ML-r2SCAN gives GaCuAu (#129) a minimum principal-axis bare plasma energy ħω_p,min of 7.36 eV. ML-r2SCAN gives In₃FeY₂ (#166) a minimum principal-axis bare plasma energy ħω_p,min of 3.37 eV. ML-r2SCAN predicts that AlZn₃ (#2) has a minimum principal-axis bare plasma energy ħω_p,min of 8.34 eV. ML-r²SCAN+rVV10 gives Sc₂SbTe (#160) a minimum principal-axis bare plasma energy ħω_p,min of 1.72 eV. ML-r2SCAN predicts that Mo₂ErGe₂ (#139) has a minimum principal-axis bare plasma energy ħω_p,min of 3.33 eV. ML-r2SCAN gives ZnPd₂MnY₄ (#166) a minimum principal-axis bare plasma energy ħω_p,min of 3.72 eV. ML-r2SCAN predicts that AlIr₂ (#11) has a minimum principal-axis bare plasma energy ħω_p,min of 3.09 eV. ML-r2SCAN predicts that Al₂Co₃B₂ (#65) has a minimum principal-axis bare plasma energy ħω_p,min of 3.08 eV.